(301)-oriented Ba11 Ni1 O16 Sr4 surface (I4/mmm, tetragonal) by ML-r2SCAN → surface energy 0.50 J/m2
Ra3Nb2O8 (R-3m), (10-14) surface, from the bulk band edges by ML-HSE06 → ionization potential 6.95 eV
(110)-oriented Mg4 Mn1 Se5 surface (I-4, tetragonal) by ML-r2SCAN+rVV10 → ionization potential 6.17 eV
Sc$_2$Pt/4H-SiC (000-1) stack by ML-r2SCAN → interface energy 1.21 J/m²